Surrogate-model predictions

Calculations on P-3m1 La2O3(0001) on Pnma SrGd2O4(001) with estimated r2SCAN+rVV10 yield a work per unit area to separate the interface into two free surfaces of 1.24 J/m^2. Calculations on cubic Fe (110)/rhombohedral CuInO2 (01-12) with estimated r2SCAN+rVV10 (remark: this method failed a lab check: work of separation) yield a work per unit area to separate the interface into two free surfaces of 2.15 J/m^2. Calculations on Fm-3m Rh2P(110) on I-42d CuInS2(110) with estimated r2SCAN+rVV10 (remark: this method failed a lab check: work of separation) yield a work per unit area to separate the interface into two free surfaces of 1.79 J/m^2. Calculations on cubic PdCu3 (100)/TiO2 (112) (I41/amd) with estimated r2SCAN+rVV10 (remark: this method failed a lab check: work of separation) yield a work per unit area to separate the interface into two free surfaces of 0.97 J/m^2. With estimated r2SCAN+rVV10, we obtain for body-centered tetragonal In (001)/cubic ScPtSb (110) (remark: this method failed a lab check: work of separation) a work per unit area to separate the interface into two free surfaces of 1.45 J/m^2. Calculations on tetragonal Ta2Se (001)/rhombohedral AlF3 (10-14) with estimated r2SCAN+rVV10 (remark: this method failed a lab check: work of separation) yield a work per unit area to separate the interface into two free surfaces of 0.34 J/m^2. Calculations on cubic VN (100)/L12 ScRh3 (100) with estimated r2SCAN+rVV10 yield a work per unit area to separate the interface into two free surfaces of 2.9 J/m^2. Calculations on cubic FeCo (110)/cubic SrF2 (110) with estimated r2SCAN+rVV10 (remark: this method failed a lab check: work of separation) yield a work per unit area to separate the interface into two free surfaces of 0.67 J/m^2. Calculations on orthorhombic Nb3B4 (001)/tetragonal AlGaAs2 (112) [zincblende (110)] with estimated r2SCAN+rVV10 (remark: this method failed a lab check: work of separation) yield a work per unit area to separate the interface into two free surfaces of 2.72 J/m^2. Calculations on P63/mmc K3Sb(0001) on R-3c InF3(0001) with estimated r2SCAN+rVV10 yield a work per unit area to separate the interface into two free surfaces of 1.12 J/m^2. Calculations on orthorhombic CaNb2O4 (100)/cubic BaSnO3 (110) with estimated r2SCAN+rVV10 yield a work per unit area to separate the interface into two free surfaces of 1.72 J/m^2. With estimated r2SCAN+rVV10, we obtain for tetragonal Hf5Te4 (110)/perovskite GdGaO3 (001) (remark: this method failed a lab check: work of separation) a work per unit area to separate the interface into two free surfaces of 1.27 J/m^2. With estimated r2SCAN+rVV10, we obtain for marcasite-type NiSb2 (010)/monoclinic Zn2V2O7 (021) (remark: this method failed a lab check: work of separation) a work per unit area to separate the interface into two free surfaces of 0.73 J/m^2. With estimated r2SCAN+rVV10, we obtain for Cmce Ga(111) on Fm-3m Ni(110) a work per unit area to separate the interface into two free surfaces of 4.04 J/m^2. With estimated r2SCAN+rVV10, we obtain for orthorhombic Ag2BaSnSe4 (001)/rhombohedral KPrO2 (10-14) a work per unit area to separate the interface into two free surfaces of 0.67 J/m^2. With estimated r2SCAN+rVV10, we obtain for fcc Ag (110)/CsCl-type NdHg (110) a work per unit area to separate the interface into two free surfaces of 1.85 J/m^2. With estimated r2SCAN+rVV10, we obtain for cubic Nb3Ge (100)/rhombohedral KPrO2 (10-14) (remark: this method failed a lab check: work of separation) a work per unit area to separate the interface into two free surfaces of 1.26 J/m^2. With estimated r2SCAN+rVV10, we obtain for orthorhombic CaTi2O4 (010)/monoclinic Ni3Sn4 (001) a work per unit area to separate the interface into two free surfaces of 1.6 J/m^2. With estimated r2SCAN+rVV10, we obtain for monoclinic TaSb2 (001)/orthorhombic AlInN2 (110) [wurtzite (10-10)] (remark: this method failed a lab check: work of separation) a work per unit area to separate the interface into two free surfaces of 2.29 J/m^2. Calculations on Pm-3m ErMg(110) on P42/mnm MoO2(100) with estimated r2SCAN+rVV10 yield a work per unit area to separate the interface into two free surfaces of 3.67 J/m^2. Calculations on Fm-3m InTe(111) on P2/c GdTaO4(010) with estimated r2SCAN+rVV10 (remark: this method failed a lab check: work of separation) yield a work per unit area to separate the interface into two free surfaces of 0.41 J/m^2. Calculations on Pnma YF3(010) on I-42d CuGaSe2(110) with estimated r2SCAN+rVV10 yield a work per unit area to separate the interface into two free surfaces of 0.34 J/m^2. Calculations on an Al (111) coating on NaTaO3 (010) (orthorhombic perovskite structure) with estimated r2SCAN+rVV10 (remark: this method failed a lab check: a work of adhesion's change between two substrates) yield a reversible work per unit area to separate the interface into two free surfaces of 0.73 J/m^2. With estimated r2SCAN+rVV10, we obtain for a V (110) coating on ZrC (001) (rock salt structure) (remark: this method has passed no lab check, and failed one on pairs that react) a reversible work per unit area to separate the interface into two free surfaces of 3.95 J/m^2.